Approximate values from a learned model for materials that may not exist (not calculations)

We ran ML-r2SCAN+rVV10 on monoclinic AuAgCs4Sb2 (C2/m) and found that its isotropic average of the lattice thermal conductivity tensor at 300 K without isotopic disorder (phonon Boltzmann equation, r2SCAN meta-GGA) is 0.48 W/m·K.